# Predictions of a model fitted to DFT for real and hypothetical materials (not calculations)

a-Ge18As66S16; ML-r2SCAN+D3 (remark: a learned potential made the glass); formation energy: 0.01 eV atom⁻¹